Output of a DFT surrogate (not first-principles results).

formula; space group; case; functional; result
Sm5La4Ni; P4/mmm; (110) surface; an ML model of the study of adsorption in HSE06+D4 (starting from r²SCAN's structures); E_ads of OH (HSE06+D4) -2.51 eV
Hf3Nb2Si3O17; I41/a, No. 88; (211) face; ML-RPBE; E_ads(O) from RPBE 2.24 eV
LuNi2Al2; I4/mmm, No. 139; (103) face; ML-RPBE; E_ads(H) from RPBE -0.46 eV
ScPt2Ga; Fm-3m, No. 225; (210) face; ML-RPBE; RPBE adsorption energy of OOH 2.63 eV
Mg3SSe2; Cc, No. 9; (11-2) face; an ML model of the study of adsorption in HSE06+D4 (starting from r²SCAN+rVV10's structures); HSE06-D4 Ead of S 0.44 eV
Ta2N3; Pnma, No. 62; (100) face; an ML model of the study of adsorption in HSE06 (starting from r²SCAN+rVV10's structures); ΔE_ads(CO) at the HSE06 level -1.20 eV
CrMn4Ga; C2/m, No. 12; (001) face; ML-RPBE; E_ads(O) from RPBE -0.99 eV
GeSb2Se6; C2/c, No. 15; (20-1) face; an ML model of the study of adsorption in HSE06 (starting from r²SCAN+rVV10's structures); ΔE_ads(CO) at the HSE06 level -0.05 eV
Mg5InGa6; Immm, No. 71; (013) face; ML-RPBE; E_ads(O) from RPBE -0.86 eV
LaAl3C3; P63/mmc, No. 194; (11-20) face; ML-RPBE; E_ads(H) from RPBE -0.83 eV
MnSc2O4; Fd-3m, No. 227; (310) face; ML-RPBE; RPBE adsorption energy of COOH -0.70 eV
UNi2As2; I4/mmm; (103) surface; ML-RPBE; E_ads(N) from RPBE -0.50 eV
Ba4OsO6; R-3c, No. 167; (11-20) face; ML-RPBE; E_ads(N) from RPBE 1.08 eV
Ca2Au2Pb; P4/mbm; (310) surface; an ML model of the study of adsorption in HSE06+D4 (starting from r²SCAN's structures); HSE06-D4 Ead of H -0.25 eV
Ti2Fe2C3; C2/m, No. 12; (31-1) face; ML-DFT (r2SCAN); r2SCAN-calculated fluorine adsorption energy ΔE_F -1.46 eV
RbCu3Se2; C2/m; (131) surface; ML-RPBE; E_ads(H) from RPBE 0.78 eV
Sc3Ir(BO3)4; P-1, No. 2; (1-21) face; ML-BEEF-vdW, on RPBE's structures; BEEF-vdW adsorption energy of CO -2.27 eV
Ge3Mo; Fm-3m, No. 225; (111) face; ML-RPBE; E_ads(S) from RPBE -0.56 eV
Pt6CuSb; P4/mmm, No. 123; (001) face; ML-RPBE; E_ads(O) from RPBE 1.44 eV
SrHfAs2; R-3m, No. 166; (10-14) face; an ML model of the study of adsorption in HSE06+D4 (starting from r²SCAN's structures); HSE06-D4 Ead of H 0.45 eV
Fe3Ir4Al8; Pm-3m; (110) surface; an ML model of the study of adsorption in HSE06+D4 (starting from r²SCAN's structures); HSE06-D4 Ead of O -1.19 eV
Ru7TiS16; Immm; (010) surface; an ML model of the study of adsorption in HSE06 (starting from r²SCAN's structures); E_ads(Cl) from HSE06 -0.32 eV
PrTh3As4; Cmmm, No. 65; (010) face; ML-RPBE; E_ads(O) from RPBE -1.11 eV
ThP2O7; R-3, No. 148; (01-12) face; ML-RPBE; RPBE adsorption energy of OH 1.78 eV
Fe3Ni3Rh2; P21; (10-1) surface; ML-DFT (r2SCAN); r2SCAN-calculated oxygen adsorption energy ΔE_O -0.47 eV
V7GaFe2Rh2; P4/mmm; (110) surface; ML-DFT (r2SCAN); r2SCAN-calculated nitrogen adsorption energy ΔE_N -2.61 eV
Cu6AlSb2; C2, No. 5; (001) face; ML-RPBE; E_ads(H) from RPBE 0.15 eV
Sc3MgO; Pmmm, No. 47; (010) face; an ML model of the study of adsorption in HSE06 (starting from r²SCAN's structures); E_ads(H) from HSE06 -1.10 eV
La2Pd5Si2; P4/mmm, No. 123; (113) face; ML-DFT (r2SCAN); r2SCAN-calculated sulfur adsorption energy ΔE_S -2.49 eV
YPd4Pt; P4/mmm, No. 123; (113) face; an ML model of the study of adsorption in HSE06+D4 (starting from r²SCAN+rVV10's structures); E_ads of CO (HSE06+D4) -2.39 eV
BaCuN; C2/c, No. 15; (001) face; ML-RPBE; E_ads(O) from RPBE -0.49 eV
Fe2Ru3Mg; Cmmm, No. 65; (010) face; ML-RPBE; E_ads(H) from RPBE -0.64 eV